Estimated by a model fitted to DFT

ML-estimated r2SCAN+rVV10 predicts that MgPd(100)/ThP(100) has a work per unit area to separate the interface into two free surfaces of 2.5 J/m2.
ML-estimated r2SCAN+rVV10 predicts that PdCoO2(01-12)/InGaAs2(112) [zincblende (110)] (remark: this method failed a lab check: work of separation) has a work per unit area to separate the interface into two free surfaces of 1.42 J/m2.
ML-estimated r2SCAN+rVV10 predicts that SrRuO3(010)/ZrW2(100) has a work per unit area to separate the interface into two free surfaces of 5.59 J/m2.
ML-estimated r2SCAN+rVV10 gives Bi2O2Te(112)/TaVO5(100) a work per unit area to separate the interface into two free surfaces of 0.43 J/m2.
ML-estimated r2SCAN+rVV10 predicts that FePt(001)/TaNi2(112) has a work per unit area to separate the interface into two free surfaces of 5.03 J/m2.
ML-estimated r2SCAN+rVV10 gives WC(10-11)/KCuO2(110) (remark: this method failed a lab check: work of separation) a work per unit area to separate the interface into two free surfaces of 3.19 J/m2.
ML-estimated r2SCAN+rVV10 gives P-3m1 PtS2(0001) on Pnma GeS(100) a work per unit area to separate the interface into two free surfaces of 0.36 J/m2.
ML-estimated r2SCAN+rVV10 gives R-3m BaTiF6(11-20) on Fddd SrN6(113) a work per unit area to separate the interface into two free surfaces of 0.54 J/m2.
ML-estimated r2SCAN+rVV10 gives Ta2C(01-11)/BaNiO3(10-10) (remark: this method failed a lab check: work of separation) a work per unit area to separate the interface into two free surfaces of 3.03 J/m2.
ML-estimated r2SCAN+rVV10 gives Cr2O3(10-11)/BaSb2O6(10-11) a work per unit area to separate the interface into two free surfaces of 1.14 J/m2.
ML-estimated r2SCAN+rVV10 predicts that LaGaO3(100)/NdAlO3(10-14) has a work per unit area to separate the interface into two free surfaces of 3.3 J/m2.
ML-estimated r2SCAN+rVV10 gives CdTe(110)/KHgF3(110) a work per unit area to separate the interface into two free surfaces of 0.83 J/m2.
ML-estimated r2SCAN+rVV10 gives ZrW2(110)/FePt(100) a work per unit area to separate the interface into two free surfaces of 5.99 J/m2.
ML-estimated r2SCAN+rVV10 predicts that TiB(001)/LaSF(001) (remark: this method failed a lab check: work of separation) has a work per unit area to separate the interface into two free surfaces of 1.76 J/m2.
ML-estimated r2SCAN+rVV10 predicts that Hf5Si3(0001)/Sn(101) has a work per unit area to separate the interface into two free surfaces of 2.73 J/m2.
ML-estimated r2SCAN+rVV10 predicts that AgAlTe2(110)/ZnF2(101) has a work per unit area to separate the interface into two free surfaces of 0.7 J/m2.
ML-estimated r2SCAN+rVV10 gives P63/mmc Pt2B(10-10) on P42/mnm Ti2N(110) a work per unit area to separate the interface into two free surfaces of 5.4 J/m2.
ML-estimated r2SCAN+rVV10 predicts that Ag(111) on top of Al-terminated Ti3AlC2(0001) (312 MAX type) (remark: this method has passed no lab check, and failed one on pairs that react) has a reversible work per unit area to separate the interface into two free surfaces of 2.43 J/m2.
ML-estimated r2SCAN+rVV10 gives In(110)/Ba2ZrO4(001) (remark: this method failed a lab check: work of separation) a work per unit area to separate the interface into two free surfaces of 0.65 J/m2.
ML-estimated r2SCAN+rVV10 gives I4/mmm Mn2Au(110) on F-43m GaAs(100) (remark: this method failed a lab check: work of separation) a work per unit area to separate the interface into two free surfaces of 1.66 J/m2.
ML-estimated r2SCAN+rVV10 predicts that CuAu(101) on top of LaOCl(001) (matlockite type) (remark: this method failed a lab check: a work of adhesion's change between two substrates) has a reversible work per unit area to separate the interface into two free surfaces of 0.46 J/m2.
ML-estimated r2SCAN+rVV10 predicts that Ni5Ge3(100)/Hf2S(10-12) has a work per unit area to separate the interface into two free surfaces of 4.01 J/m2.
ML-estimated r2SCAN+rVV10 gives NbB2(0001)/CuAl2(101) a work per unit area to separate the interface into two free surfaces of 4.15 J/m2.
ML-estimated r2SCAN+rVV10 predicts that Ni(001) on RuSi(110) (caesium chloride structure) (remark: this method has passed no lab check, and failed one on pairs that react) has a reversible work per unit area to separate the interface into two free surfaces of 4.24 J/m2.